Within ML-r2SCAN meta-GGA, triclinic CuO$_{8}$RuW$_{2}$ [P-1, no. 2] is found to have a vibrational free energy at 600 K of -44 meV per atom.
triclinic In$_{3}$LaN$_{8}$Si$_{2}$Zn$_{2}$ [P-1, no. 2] was studied in ML-r2SCAN meta-GGA, where its vibrational free energy at 600 K equals -40 meV per atom.
orthorhombic Co$_{13}$Ga$_{4}$Pt$_{3}$Rh$_{2}$Ru [Cmmm, no. 65] was studied in ML-r2SCAN meta-GGA, where its vibrational free energy at 600 K equals -144 meV per atom.
Eu5U2O10 [C2221] was studied in ML-r2SCAN meta-GGA, where its vibrational free energy at 600 K equals -110 meV per atom.
Within ML-r2SCAN+U+rVV10, hexagonal Br$_{3}$CoK [P6$_{3}$/mmc, no. 194] is found to have a vibrational free energy at 600 K of -233 meV per atom.
NH4In(CO3)(OH)2 [Pnma] was studied in ML-r2SCAN+rVV10, where its vibrational free energy at 600 K equals 112 meV per atom.
Within ML-r2SCAN+U, monoclinic Co$_{2}$O$_{7}$PY [Cm, no. 8] is found to have a vibrational free energy at 600 K of -28 meV per atom.
Within ML-r2SCAN meta-GGA, hexagonal Se$_{6}$SrTeV [P6$_{3}$/mmc, no. 194] is found to have a vibrational free energy at 600 K of -201 meV per atom.
Within ML-r2SCAN meta-GGA, monoclinic CaS$_{5}$SrZnZr [Cm, no. 8] is found to have a vibrational free energy at 600 K of -142 meV per atom.
La3MnTe6 [Cmc21] was studied in ML-r2SCAN+rVV10, where its vibrational free energy at 600 K equals -241 meV per atom.
Within ML-r2SCAN+rVV10, monoclinic BaGe$_{3}$ [C2/m, no. 12] is found to have a vibrational free energy at 600 K of -208 meV per atom.
orthorhombic AgIrS$_{4}$Sn [Imma, no. 74] was studied in ML-r2SCAN meta-GGA, where its vibrational free energy at 600 K equals -125 meV per atom.
Within ML-r2SCAN meta-GGA, orthorhombic strontium orthoplumbate [Pbam, no. 55] is found to have a vibrational free energy at 600 K of -94 meV per atom.
CoTmAs2 [Amm2] was studied in ML-r2SCAN meta-GGA, where its vibrational free energy at 600 K equals -166 meV per atom.
triclinic B$_{7}$FNi$_{2}$O$_{13}$Zn [P-1, no. 2] was studied in ML-r2SCAN meta-GGA, where its vibrational free energy at 600 K equals 46 meV per atom.
Within ML-r2SCAN meta-GGA, NaLiSiF6 [P312] is found to have a vibrational free energy at 600 K of -46 meV per atom.
Within ML-r2SCAN+rVV10, monoclinic S$_{4}$SnTe [P2/m, no. 10] is found to have a vibrational free energy at 600 K of -148 meV per atom.
AuZn2PN4 [Pmn21] was studied in ML-r2SCAN meta-GGA, where its vibrational free energy at 600 K equals -30 meV per atom.
Sr2C3 [Fdd2] was studied in ML-r2SCAN meta-GGA, where its vibrational free energy at 600 K equals -64 meV per atom.
triclinic H$_{15}$NiP$_{4}$Pd$_{4}$Rb$_{9}$ [P1, no. 1] was studied in ML-r2SCAN meta-GGA, where its vibrational free energy at 600 K equals -54 meV per atom.
monoclinic AgFe$_{2}$Pt$_{8}$ [C2/m, no. 12] was studied in ML-r2SCAN meta-GGA, where its vibrational free energy at 600 K equals -193 meV per atom.
Within ML-r2SCAN meta-GGA, monoclinic Ca$_{8}$S$_{4}$Se$_{10}$SnSr$_{5}$ [C2/m, no. 12] is found to have a vibrational free energy at 600 K of -174 meV per atom.
KZn2(BO3)Br2 [R32] was studied in ML-r2SCAN meta-GGA, where its vibrational free energy at 600 K equals -106 meV per atom.
Within ML-r2SCAN meta-GGA, orthorhombic IrSr$_{3}$ [Pnma, no. 62] is found to have a vibrational free energy at 600 K of -259 meV per atom.